Estimates for ideal, clean interfaces

c-BN(111)A grown on monoclinic TiS3(001)
functional: ML-predicted r2SCAN+rVV10
work of separation: 0.39 J/m²

I4/m Hf5Te4(100) on Fd-3m Si(110)
functional: ML-predicted r2SCAN+rVV10
remark: this method failed a lab check: work of separation
work of separation: 1.54 J/m²

Mn5Si3-type Y5Si3(10-10) grown on CrB-type TaB(010)
functional: ML-predicted r2SCAN+rVV10
work of separation: 3.69 J/m²

monoclinic Ni3Sn4(100) grown on fcc Au(100)
functional: ML-predicted r2SCAN+rVV10
work of separation: 2.5 J/m²